Formula & Space group & Method & Interband ε2 (5 eV) \\
\hline
TiMn₁₄ & P4₂/mnm, No. 136 & ML-DFT-r2SCAN & 8.9 \\
ScHf₃N & Pmn2₁, No. 31 & ML-DFT-r2SCAN & 6.71 \\
Ti4TaPd5Sn5 & R3m & ML-DFT-r2SCAN & 9.0 \\
Th₂Rh₂Cd & P4/mbm, No. 127 & ML-DFT-r2SCAN & 9.3 \\
LaMg₉Ag₃ & C2/m, No. 12 & ML-DFT-r2SCAN & 2.51 \\
Zr₂Pd₉Te & P4/mmm, No. 123 & ML-DFT-r2SCAN & 8.48 \\
LaMgGe & P4/nmm, No. 129 & ML-DFT-r2SCAN & 7.90 \\
Sr₄IrCu & C2/c, No. 15 & ML-DFT-r2SCAN & 2.83 \\
Sn3SeTe3 & P21/m & ML-r²SCAN+rVV10 & 5.85 \\
Y2CuAl & I4/mmm & ML-DFT-r2SCAN & 6.62 \\
SnAu₄Al & P6̄m2, No. 187 & ML-DFT-r2SCAN & 4.82 \\
BaLaPtAl & R3m & ML-r²SCAN+rVV10 & 4.64 \\
Zr₅Ga & P6̄2m, No. 189 & ML-DFT-r2SCAN & 8.17 \\
SrPtSb & I4₁md, No. 109 & ML-r²SCAN+rVV10 & 5.90 \\
SmRh₅As₂ & Immm, No. 71 & ML-DFT-r2SCAN & 7.16 \\
SrGa2Al6 & P4/mmm & ML-DFT-r2SCAN & 2.83 \\
YFe2GeP & I4mm & ML-DFT-r2SCAN & 9.6 \\
Ni₄Si₃P & Pm, No. 6 & ML-DFT-r2SCAN & 12.7 \\
IrPdGa & P312, No. 149 & ML-DFT-r2SCAN & 7.27 \\
Ho₅Ga₃ & P4/ncc, No. 130 & ML-DFT-r2SCAN & 7.86 \\
Zn₈InCu₂ & C2/m, No. 12 & ML-DFT-r2SCAN & 2.62 \\
Y4MgAg2 & Pm & ML-DFT-r2SCAN & 4.44 \\
Ca₆HfFe₄SiNi₉ & R3m, No. 160 & ML-DFT-r2SCAN & 4.98 \\
Hf₄Co₄SiSn & Pm, No. 6 & ML-DFT-r2SCAN & 10.8 \\